Surrogate-model predictions

1. Rh$_{2}$P(110) on top of Ni$_{2}$Si(101): ML-estimated r2SCAN+rVV10 separation work 3.6 J/m^2
2. I4/mcm Fe2B(001) on Fm-3m Co(111): ML-estimated r2SCAN+rVV10 separation work 4.9 J/m^2
3. Pmn21 Cu3PSe4(010) on P-3m1 Nd2O3(0001): ML-estimated r2SCAN+rVV10 separation work 0.7 J/m^2
4. ThRh$_{3}$(100) on top of OsP$_{2}$(101): ML-estimated r2SCAN+rVV10 (remark: this method failed a lab check: work of separation) separation work 4.2 J/m^2
5. Tm(10-10) on top of TiO$_{2}$(112) [I4$_{1}$/amd]: ML-estimated r2SCAN+rVV10 (remark: this method failed a lab check: work of separation) separation work 3.1 J/m^2
6. FeCo(110) on top of Nb(111): ML-estimated r2SCAN+rVV10 separation work 4.3 J/m^2
7. ZrRh$_{3}$(110) on top of LaCuOS(001): ML-estimated r2SCAN+rVV10 (remark: this method failed a lab check: work of separation) separation work 2.8 J/m^2
8. Mo$_{2}$N(001) on top of TaN(10-10) [P-62m]: ML-estimated r2SCAN+rVV10 separation work 3.6 J/m^2
9. ZrSi(001) on top of Hf$_{3}$AlN(001): ML-estimated r2SCAN+rVV10 separation work 2.9 J/m^2
10. YPd$_{3}$(100) on top of Co$_{2}$MnSi(110): ML-estimated r2SCAN+rVV10 separation work 3.6 J/m^2
11. Rh(111) on WSi2(101) (molybdenum disilicide structure): ML-estimated r2SCAN+rVV10 (remark: this method has passed no lab check, and failed one on pairs that react) ideal work of separation (W$_{sep}$) 4.7 J/m^2
12. C2/m Sr2Ru3O10(10-1) on I-4 Cu2ZnSnSe4(001): ML-estimated r2SCAN+rVV10 (remark: this method failed a lab check: work of separation) separation work 1.1 J/m^2
13. Fd-3m Pd13Te3(111) on Pm-3m AuZn(110): ML-estimated r2SCAN+rVV10 separation work 3 J/m^2
14. F-43m GaAs(110) on P21/c Ca3WO6(10-1): ML-estimated r2SCAN+rVV10 separation work 1 J/m^2
15. Ta$_{5}$N$_{6}$(0001) on top of Sb$_{2}$Te(0001): ML-estimated r2SCAN+rVV10 separation work 1.8 J/m^2
16. Ir$_{3}$Ge$_{7}$(110) on top of BaPd(010): ML-estimated r2SCAN+rVV10 separation work 1.8 J/m^2
17. LiF(100) on top of CeO$_{2}$(110): ML-estimated r2SCAN+rVV10 separation work 0.6 J/m^2
18. Pnnm Pd2B(110) on Fm-3m SnTe(110): ML-estimated r2SCAN+rVV10 (remark: this method failed a lab check: work of separation) separation work 1.5 J/m^2
19. NbP(103) on top of VIr$_{3}$(110): ML-estimated r2SCAN+rVV10 separation work 4.1 J/m^2
20. Nb$_{5}$Se$_{4}$(100) on top of HfSiS(001): ML-estimated r2SCAN+rVV10 separation work 0.2 J/m^2
21. Ni(111) on top of Sr$_{2}$Si(001): ML-estimated r2SCAN+rVV10 (remark: this method failed a lab check: work of separation) separation work 2.2 J/m^2
22. CoO(100) on top of AlAs(100): ML-estimated r2SCAN+rVV10 separation work 1.4 J/m^2
23. Co$_{2}$AlSi$_{2}$(01-11) on top of SnF$_{3}$(100): ML-estimated r2SCAN+rVV10 (remark: this method failed a lab check: work of separation) separation work 0.6 J/m^2
24. Pm-3m SrMg(100) on Pm-3m NdHg(100): ML-estimated r2SCAN+rVV10 separation work 1.8 J/m^2
25. Pmmn RuB2(110) on Fm-3m CaSe(100): ML-estimated r2SCAN+rVV10 (remark: this method failed a lab check: work of separation) separation work 0.9 J/m^2
26. AlAs(111)B on top of AlP(111)A: ML-estimated r2SCAN+rVV10 separation work 2.9 J/m^2
27. Ni$_{2}$Ge(001) on top of IrO$_{2}$(110): ML-estimated r2SCAN+rVV10 separation work 2.8 J/m^2
28. Ca(100) on top of ZrRu(100): ML-estimated r2SCAN+rVV10 separation work 2.7 J/m^2
29. Nb$_{6}$C$_{5}$(110) on top of PtO$_{2}$(010): ML-estimated r2SCAN+rVV10 (remark: this method failed a lab check: work of separation) separation work 4.3 J/m^2
30. MnPd(001) on top of YScO$_{3}$(100): ML-estimated r2SCAN+rVV10 (remark: this method failed a lab check: work of separation) separation work 1.7 J/m^2
31. Nb$_{2}$Se(001) on top of AgYTe$_{2}$(101): ML-estimated r2SCAN+rVV10 (remark: this method failed a lab check: work of separation) separation work 0.7 J/m^2
32. P63/mmc Pt2B(10-10) on P-3m1 HfTe2(0001): ML-estimated r2SCAN+rVV10 separation work 0.9 J/m^2